Nb3Zn8Ni7 (space group P2/m), (10-4) surface by ML-r2SCAN meta-GGA -> surface energy 1.8 J/m²